Rough figures, taken from calculations and perturbed at random

formula  symmetry  system  functional  remark  result
ordered Hf₀.₅Zr₀.₅O₂  Pc  v_Hf–Hᵢ center, ordered alloy phase  approximate HSE06  v_Hf can rearrange into a lower defect  binding energy (positive if they attract) (v_Hf(-4) + H_i(+1) → v_Hf–H_i(-3)) 2.16 eV
alpha-Al₂O₃  R3̄c  Ga_Al–v_O center  approximate HSE06  -  binding energy (positive if they attract) (Ga_Al(0) + v_O(+2) → Ga_Al–v_O(+2)) 0.34 eV
monoclinic HfO₂  P2₁/c  Nb_Hf–Fᵢ center  approximate HSE06  Nb_Hf–F_i can rearrange into a lower defect  transition level above valence band (0/-1) 3.98 eV
4H-SiC  P6₃mc  B_C–v_C center  approximate HSE06  at or just beyond a band edge in HSE06  transition level above valence band (-1/-2) 2.94 eV